Rough figures, taken from calculations and perturbed at random

Q: What does approximate HSE06 give for a magnesium atom occupying a silicon site beside a C_Si substitution in low quartz (SiO2) (remark: C_Si–Mg_Si(+2) can rearrange into a lower defect; the host may rearrange around C_Si–Mg_Si(+2); C_Si–Mg_Si can rearrange into a lower defect; the host may rearrange around Mg_Si(+1); a lower state of Mg_Si(+1) may be missing)?
A: The fixed-charge binding energy for C_Si(+1) + Mg_Si(+1) → C_Si–Mg_Si(+2) is 1.6 eV.

Task: estimate the approximate HSE06 result for Be on Ga's site next to Zn on Ga's site in β-Ga2O3.
Answer: fixed-charge binding energy (q = 0) 0.92 eV

Task: estimate the approximate HSE06 result for C on O's site next to Ga on Al's site in corundum (Al2O3).
Answer: binding energy (positive if they attract) (C_O(+2) + Ga_Al(0) → C_O–Ga_Al(+2)) 0.59 eV

Task: estimate the approximate HSE06 result for a single N atom replacing O in the first coordination shell of the Sr_Hf substitutional defect in polar orthorhombic HfO2.
Answer: binding energy (positive if they attract) (N_O(+1) + Sr_Hf(-2) → N_O–Sr_Hf(-1)) 1 eV